Formula & Symmetry & Functional & Specific surface energy [J/m2] \\
\hline
(11$\bar{2}$0) BaHgHf$_{7}$O$_{16}$ surface & No. 146 & ML-DFT-PBEsol & 1.2 \\